Learned estimates of DFT results for possibly hypothetical materials

When glassy Hf0.82Zr0.09Si0.09O2 is calculated with ML-r2SCAN+rVV10 (remark: a learned potential made the glass), the density (d) is 8.52 g/cm3. We ran ML-r2SCAN+rVV10 on amorphous niobium zirconium titanium oxide (Zr/(Nb+Zr+Ti) = 0.17, Ti/(Nb+Zr+Ti) = 0.1) (remark: a learned potential made the glass) and found that its density (d) is 4.44 g/cm3.